Predictions of a model fitted to DFT for materials that may not exist (not simulated directly)

When Co2FeBa2GeO8 [P63, no. 173] (temp. 300 K) is calculated with ML-DFT-r2SCAN, the isotopically pure κph is 1.67 W/m-K.